Rough figures, taken from calculations and perturbed at random

HfO2 [Pca21], nearest-neighbour configuration of the O vacancy and the Ti-on-Hf substitution / approximate HSE06 / binding energy (positive if they attract) (Ti_Hf(-1) + v_O(0) → Ti_Hf–v_O(-1)) 0.06 eV